Machine-learning estimates, not calculations

polar orthorhombic HfO2, interstitial C next to a Na atom at an interstitial site | ML-predicted HSE06 | binding energy (positive if they attract) (C_i(-2) + Na_i(-1) → C_i–Na_i(-3)): 0.56 eV
quartz (SiO2) in P3221, single Ga atom replacing Si in the first coordination shell of the Na-on-Si substitution | ML-HSE06 (remark: shallow levels aren't counted) | transition level for -3/-4 relative to the VBM: 5.15 eV